At the ML-HSE level, BaVF5 in P21/c shows an estimated minimum direct energy gap of 3.68 eV.